Machine-learning estimates, not calculations

## TaN (space group P-6m2), Ba migration by the vacancy mechanism, WC-type, on N's site, paired with a vacancy of N
ML-DFT (r2SCAN) results
migration barrier: 4.42 eV

## GaSb (space group F-43m), Ni migration by the vacancy mechanism, zinc-blende, on Ga's site, paired with a vacancy of Ga, charge 0
ML-predicted hybrid DFT (HSE06) results
migration barrier: 1.44 eV